Approximate values from a learned model:

With ML-r²SCAN+rVV10, we obtain for the NiGe(210)/Mo(110) interface (remark: this method failed a lab check) a reversible work per unit area to separate the interface into two free surfaces of 3.52 J/m^2.
Calculations on RuPb₃FrO₆ (R3̄c, #167) with ML-DFT-r2SCAN yield a shear modulus of elasticity of 20.9 GPa.
Calculations on boron oxyfluoride (P4/nmm, #129) with ML-DFT-r2SCAN (remark: without LO-TO splitting) yield a highest-frequency Γ mode without LO–TO splitting of 1407 1/cm.
Calculations on Ge₃MoSe₄S₄ (Pc, #7) with ML-r²SCAN+rVV10 (remark: without LO-TO splitting) yield a highest-frequency Γ mode without LO–TO splitting of 413 1/cm.